Rough figures, taken from calculations and perturbed at random.

The approximate DFT-r2SCAN functional places the Eb (positive = bound) for (Hf_Al-Hf_Al)′′ from Hf_Al′ + Hf_Al′ for the Hf–Hf complex (Hf_Al–Hf_Al) in α-Al2O3 (R-3c) at about 1.66 eV.
What does approximate DFT-HSE06 give for the Eb (positive = bound) for (Ca_Ga-Zn_Ga)′′ from Ca_Ga′ + Zn_Ga′ of the Zn–Ca complex (Zn_Ga–Ca_Ga) in beta-Ga2O3 (C2/m)? -0.25 eV.
In the approximate PBE0 description of the O–O complex (O_i–O_i) in C-type Y2O3 (remark: O_i–O_i(-4) is lower with its parts further apart), the Eb (positive = bound) for (O_i-O_i)′′′′ from O_i′′ + O_i′′ is about -1.50 eV.
Using approximate PBE0, we find that the Eb (positive = bound) for (N_O-Sr_Hf)••• from N_O••• + Sr_Hf× for the Sr–N complex (Sr_Hf–N_O) in ferroelectric orthorhombic HfO2 (remark: the host may rearrange around N_O–Sr_Hf(+3)) is 1.8 eV.
According to approximate DFT-HSE06, the Eb (positive = bound) for Fermi level at the conduction band minimum for F on O's site next to Hf on La's site in hexagonal La2O3 (P-3m1) equals 0.32 eV.
If you need the Eb (positive = bound) for (N_O-H_i)× from N_O′ + H_i• for the H–N complex (H_i–N_O) in o-HfO2 (Pca21), approximate DFT-r2SCAN gives about 1.13 eV.
Checked the approximate DFT-HSE06 Eb (positive = bound) for Fermi level at the conduction band minimum for P on In's site next to a vacancy of In in zinc-blende InP (F-43m) (remark: P_In–v_In can rearrange into a lower defect; v_In can rearrange into a lower defect) and got 1.7 eV.
The approximate PBE0 Eb (positive = bound) for (Sr_Hf-V_O)× from Sr_Hf′′ + V_O•• for the vacancy–Sr complex (V_O–Sr_Hf) in m-HfO2 is about 1.5 eV.
With approximate DFT-r2SCAN, the Eb (positive = bound) for (F_O-O_i)• from F_O• + O_i× for the O–F complex (O_i–F_O) in hexagonal La2O3 (remark: the host may rearrange around F_O–O_i(+1)) is -0.1 eV.
Estimated Eb (positive = bound) for (Ba_Hf-C_O)′′ from Ba_Hf′′ + C_O× for the C–Ba complex (C_O–Ba_Hf) in monoclinic HfO2 (P21/c) (remark: Ba_Hf–C_O(-2) has rearranged away from the named sites; the host may rearrange around Ba_Hf–C_O(-2)) (approximate DFT-r2SCAN): 2.1 eV.
